Estimates, from a fitted model

# ML-estimated Debye temperature θ_D [K]; ML-estimated bulk modulus B [GPa]; ML-estimated enthalpy of formation from the elements [eV per atom]; ML-estimated thermal conductivity [W/(m K)]
H3O4, 307 11 -0.32 2.40
Lu-Zr-Sn compound LuZr₆Sn₆, 315 100 -0.69 10.6
Tl-Zn compound TlZn₂, 144 50 0.08 32.9
ZnTe2I, 152 21 -0.36 1.17
Ca₂CoO₆Ta, 535 180 -2.9 3.05
Bi-Pd compound Bi₃Pd, 129 54 -0.17 10.9
Tm-Al-Mg compound TmAlMg, 340 65 -0.34 9.5
CoBi, 244 110 0.10 15.9
Sr₀.₅₉Ca₀.₄₁PPd₃, 226 110 -0.8 14.9
RbCaP₂N₂F₇, 271 21 -2.7 1.14
Lu-Sc-Ni compound Lu₀.₉₂Sc₀.₀₈Ni₂, 295 140 -0.48 15.6
Ti0.6Pd0.4Fe1.33Sb, 266 110 -0.34 4.89
BaNi₃N (barium nickel nitride), 245 100 -0.33 8.5
Tb₂Nb₄Al₃C₃ (terbium niobium aluminum carbide), 461 150 -0.60 20.5
NdNa₃B (neodymium sodium boride), 195 17 -0.13 21.3
TmFeGe (thulium iron germanide), 302 110 -0.62 3.74
Al-Ir compound Al₃Ir, 389 150 -0.70 10.0
GdV₆Si₆ (gadolinium vanadium silicide), 598 160 -0.58 8.7
DyRh₄C₄ (dysprosium rhodium carbide), 392 210 -0.22 11.6
Rh-Ir compound Rh₀.₃Ir₀.₇, 437 320 0.00 141
Sr₂Nb₂V₂OBr₂, 248 68 -1.4 1.82
Sc-Ag-Cu compound ScAgCu₄, 308 130 -0.21 41.4
TmGeBi, 205 72 -0.66 10.4
TlCr2S4Cl5, 201 21 -0.9 1.12